Predictions of a model fitted to DFT for known or invented materials (not simulated directly).

monoclinic NdYCl3 [C2/m] was studied in ML-r2SCAN+rVV10, where its shear modulus G equals 17.6 GPa. trigonal NdMgF5 [P-3] was studied in ML-r2SCAN, where its static dielectric constant equals 11.0.